In place of calculations or measurements, all entries below give a machine-learned model's estimate of what the named method would yield. Some random noise has been added.

Within the estimated HSE06 approximation, the binding energy (neutral pair relative to its separate neutral parts, positive if bound) for the nearest-neighbour configuration of Hf at an interstitial site and an interstitial Ti atom in zinc-blende AlAs takes the value 0.8 eV.
For an interstitial B atom directly beside interstitial Na in quartz-type GeO2, we find the estimated HSE06 defect-pair binding energy (all species neutral, positive for attraction) to be 1.3 eV.
The estimated HSE06 data give the binding energy (cost of moving the two defects far apart, all species neutral) for the 1NN complex of S substituting for O with substitutional Cl on the O site in Y2O3 as 0.5 eV.
The entry for a defect pair in β-Ga2O3 with a single Cu atom replacing Ga next to one Mn atom in an interstitial position records the estimated HSE06 pairing energy (isolated neutral defects minus neutral pair, positive if bound) as about 5.2 eV.
For the binding energy (energy released when two neutral defects form a neutral pair) of the nearest-neighbour pair of the Mn interstitial and an extra Mo atom between lattice sites in TiO2 (I41/amd), estimated HSE06 yields about 0.5 eV.
Applied to B at an interstitial site directly beside the W interstitial in LaAlO3, estimated HSE06 gives the pair binding energy (neutral charge states, negative if unbound) as about 2.2 eV.
When a defect pair in zinc-blende CdTe with a single Sc atom replacing Cd next to one H atom in place of a host Te atom is treated with estimated HSE06, the pairing energy (isolated neutral defects minus neutral pair, positive if bound) is 0.64 eV.
For a complex of a single In atom replacing Ga and a single Pd atom replacing Ga at nearest-neighbour separation in GaP (F-43m), the pair dissociation energy (energy needed to split the neutral pair into isolated neutral defects) at the estimated HSE06 level of theory is 0.4 eV.
Within estimated HSE06, the defect binding energy (pair and separate parts all uncharged, positive means bound) for the nearest-neighbour configuration of a single Mo interstitial and an interstitial Na atom in Y2O3 comes to 0.5 eV.
The predicted pairwise binding energy for the Pt-on-Cu substitution and Br at a site normally held by O side by side in cuprite Cu2O (remark: all defects neutral), using estimated HSE06, is 0.8 eV.
Property: neutral-state binding energy; system: a defect pair in monoclinic ZrO2 with the Ta_i defect next to the Ti_i defect; estimated HSE06 value: -0.40 eV.
The estimated HSE06 result for the binding energy (drop in energy from two distant neutral defects to one neutral pair) of the nearest-neighbour configuration of N substituting for Se and a single Ni atom replacing W in monolayer WSe2 is about 0.8 eV.
Next is a single Ag interstitial immediately neighbouring one N atom in place of a host O atom in La2O3 (P-3m1), where estimated HSE06 puts the binding energy (separated minus paired, all defects neutral) at 3.6 eV.
As for the 1NN complex of one Mo atom in place of a host La atom with Li at a site normally held by La in rhombohedral LaAlO3, the binding energy (drop in energy from two distant neutral defects to one neutral pair) with estimated HSE06 comes out at 1.28 eV.
